Estimated by a model fitted to DFT

Task: estimate the surrogate HSE06 result for the nearest-neighbour pair of an extra Na atom between lattice sites and Na at an interstitial site in zinc-blende GaAs.
Answer: energy released by the reaction Na_i(+1) + Na_i(+1) → Na_i–Na_i(+2) -0.29 eV

Q: What does surrogate HSE06 give for a complex of Li on the Al site and Zr substituting for Al in α-Al2O3 (R-3c)?
A: The E_B (neutral) is 5.89 eV.